Approximate values: calculated results with some random noise added.

The barrier to migration along the (0 0 1) plane that approximate r²SCAN assigns to diffusion of interstitial Br in hexagonal BN (1- charge state) is about 0.1 eV.
The approximate r²SCAN value of the migration barrier for 3D percolation for diffusion of interstitial Cl in Ge (1+ charge state) is about 1.57 eV.
For the barrier to migration along the (0 0 1) plane for diffusion of interstitial Pd in 4H-SiC (neutral charge state), the approximate HSE06 value is 0.99 eV.
With approximate r²SCAN, the migration barrier Em in the [0 1 0] direction for diffusion of interstitial K in monoclinic HfO2 (1+ charge state) is about 2.7 eV.
If approximate r²SCAN is used for K migration by the interstitial mechanism in CaF2 (Fm-3m, fluorite-type, charge +1), the resulting migration barrier for 3D percolation is about 2.70 eV.
When migration of the In_{Al}–V_{Al} pair in θ-Al2O3 (3- charge state) is treated with approximate HSE06, the migration barrier Em in the [0 1 0] direction is about 2.7 eV.
The entry for Ca migration by the vacancy mechanism in Sc2O3 (Ia-3, bixbyite, on Sc's site, paired with a vacancy of Sc, charge -4) (remark: The guest and the vacancy have formal charges of one sign, so they may repel, and be kept together only by the definition) records the approximate r²SCAN migration barrier for 3D percolation as about 2.73 eV.
Going by approximate HSE06, the migration barrier for 3D percolation for diffusion of interstitial vanadium in Ge (2+ charge state, unpaired electrons: 3) should be about 1.01 eV.
For diffusion of interstitial In in MgO (1+ charge state), we find the approximate HSE06 migration barrier for 3D percolation to be about 0.71 eV.
Q: What is the approximate HSE06 migration barrier for 3D percolation for P migration by the interstitial mechanism in Cu2O (Pn-3m, cuprite, charge +1) (remark: At the highest saddle the closed shell isn't the lowest electronic state)? A: 1.23 eV.
Checked the approximate r²SCAN migration barrier for 3D percolation for Ni migration by the vacancy mechanism in ZrN (Fm-3m, rock-salt, on Zr's site, paired with a vacancy of Zr) and got about 2.82 eV.
For the migration barrier for 3D percolation of Zr migration by the vacancy mechanism in Ag (Fm-3m, fcc, on Ag's site, paired with a vacancy of Ag), approximate r²SCAN yields 0.37 eV.
